Estimates, from a fitted model

The ML-estimated melting point T_m of NaCClO is 540 kelvin (room temperature).